TlIn2Ga2O6(BiO4) (No. 148) | ML-r²SCAN | bulk elastic modulus 148 GPa
Mg2CoRh3 (R-3m) | ML-r²SCAN | bulk elastic modulus 153 GPa
CrGaMo4Rh2 (No. 2) | ML-r²SCAN | bulk elastic modulus 232 GPa
C2H12BI3N2 (No. 11) | ML-r2SCAN+rVV10 | bulk elastic modulus 11.0 GPa
KAg3Sn4Si6Sb12 (No. 160) | ML-r2SCAN+rVV10 | bulk elastic modulus 42.2 GPa
Cs2(OH)Br (P21/m) | ML-r2SCAN+rVV10 | bulk elastic modulus 16.1 GPa
Mg2GaSbO6 (P21/m) | ML-r2SCAN+U | bulk elastic modulus 169 GPa
Ru3Pd2 (R-3m) | ML-r²SCAN | bulk elastic modulus 256 GPa
Sr(IO3)2 (No. 205) | ML-r²SCAN | bulk elastic modulus 30.2 GPa
CrMn2O6 (No. 14) | ML-r2SCAN+U | bulk elastic modulus 185 GPa
BaLaHf2Pd4 (No. 123) | ML-PBEsol | bulk elastic modulus 82 GPa
GdNb3O9 (No. 11) | ML-r²SCAN | bulk elastic modulus 126 GPa
Li4DyInFe2O8 (No. 119) | ML-r2SCAN+U | bulk elastic modulus 131 GPa
Ti5Ni8MoPt3 (No. 166) | ML-r²SCAN | bulk elastic modulus 214 GPa
Er2SbMo6H6Au (No. 166) | ML-r²SCAN | bulk elastic modulus 165 GPa
MgZr9Au2N3 (Pm) | ML-r²SCAN | bulk elastic modulus 142 GPa